Values estimated by a neural network for materials that may not exist (not calculations)

crystal	space group	theory	enthalpy of formation [eV atom⁻¹]
MgCuBr4	Cmc21	ML-r²SCAN+rVV10	-1.0
Gd(CN2)F	Cmcm, #63	ML-r²SCAN	-1.8
Sc4GePIr12	Pmm2, #25	ML-r²SCAN	-0.7
Pd2NiCuBe3	I4mm, #107	ML-r²SCAN	-0.4